# A fitted model's guesses for real and hypothetical materials

With ML-r²SCAN, we obtain for K2Na3P3O10 (C2/c) an electronic permittivity of 2.26.

With ML-r2SCAN+rVV10 with HSE06 band edges, we obtain for antifluorite Na2O(111) with a trigonal CaMg2Bi2(10-11) overlayer a valence offset (film less substrate) of 2.86 eV.